Properties predicted by machine learning

We ran ML-r2SCAN+rVV10 and r2SCAN on Cu2GaInTe4 (I-42m) and found that its maximum piezoelectric strain constant in shear is 1.78 pC/N. We ran ML-r²SCAN on tetragonal Ra2MgSi2O7 (P-421m) and found that its maximum piezoelectric strain constant in shear is 2.25 pC/N. We ran ML-r²SCAN on monoclinic ZnBe2Se3 (Cc) and found that its maximum piezoelectric strain constant in shear is 2.04 pC/N. When rhombohedral Li3SnSb3Te7 (R3) is calculated with ML-r²SCAN, the maximum piezoelectric strain constant in shear is 75 pC/N. When orthorhombic FeAuI2Br2 (Iba2) is calculated with ML-r2SCAN+rVV10 and r2SCAN, the maximum piezoelectric strain constant in shear is 15.3 pC/N. When monoclinic NiB3S3O17 (Cm) is calculated with ML-PBEsol+U, the maximum piezoelectric strain constant in shear is 13.1 pC/N. When rhombohedral YCuLu4S8 (R3m) is calculated with ML-r²SCAN, the maximum piezoelectric strain constant in shear is 2.88 pC/N. We ran ML-r2SCAN+rVV10 and HSE06 on tetragonal Ca4MnSe5 (I-4) and found that its maximum piezoelectric strain constant in shear is 34 pC/N. When Mg2TeO (P3m1) is calculated with ML-r2SCAN+rVV10 and r2SCAN, the maximum piezoelectric strain constant in shear is 21.7 pC/N. When triclinic Fe2GaMoO6 (P1) is calculated with ML-r2SCAN+U and HSE06, the maximum piezoelectric strain constant in shear is 14.1 pC/N. When orthorhombic potassium metagallate (Ima2) is calculated with ML-r²SCAN, the maximum piezoelectric strain constant in shear is 20.1 pC/N. When monoclinic CaCd3S4 (Cm) is calculated with ML-r²SCAN, the maximum piezoelectric strain constant in shear is 25.3 pC/N.